Output of a DFT surrogate for known or invented materials.

Calculations on In₄Nb₃S₃ (space group Pm) with ML-r²SCAN yield a heat of formation of -0.7 eV/atom.

Calculations on the (110) surface of LaIrSb2 (space group Cmmm) with ML-r2SCAN+rVV10 yield a WF of 3.7 eV.

Calculations on the (001) surface of BiCuW2O8 (space group P-1) (from the bulk band edges) with ML-HSE yield a VBM depth below vacuum of 5.4 eV.

With ML-GW (G0W0@HSE06), we obtain for HfTi9Pd2O24 (space group R-3m) a predicted band-gap energy of 3.3 eV.

Calculations on C₉Ba₆CrN₆O₂ (space group C2/m) with ML-r2SCAN+rVV10 yield an average electron effective mass of 2.3 mₑ.

Calculations on a (201) slab of SiO₂ (silicon(IV) oxide) (space group P4₂/mnm) with ML-r²SCAN yield a VBM depth below vacuum of 8.1 eV.

Calculations on hexagonal CaIn₂P₂(0001) with a monoclinic ZnSiO₃(100) overlayer with ML-r2SCAN+rVV10 (remark: this method failed a lab check) yield a work of separation per unit area of 1.6 J m⁻².

Calculations on amorphous Nb₂O₅–Ta₂O₅–HfO₂ (84.8 mol% Nb₂O₅, 5.7 mol% Ta₂O₅, 9.5 mol% HfO₂) with ML-r2SCAN+rVV10 (remark: a learned potential made the glass) yield a density ρ of 4.5 g/cm³.

With ML-r2SCAN+rVV10 with HSE06 band edges, we obtain for R-3m NaInSe2(10-14) on Fm-3m K2O(111), fit 2 a VBO (film − the substrate) of -1.3 eV.

With ML-r2SCAN+U, we obtain for K3TlZn2PF13 (space group P21/m) a heat of formation of -2.8 eV/atom.

With ML-r²SCAN, we obtain for ZrNp₂Tl₂Se₆ (space group C2/m) an average electron effective mass of 0.7 mₑ.

With ML-r2SCAN+rVV10 with HSE06 band edges, we obtain for orthorhombic BaZnF₄(110) covered by cubic GaN(110) a VBO (film − the substrate) of 2.8 eV.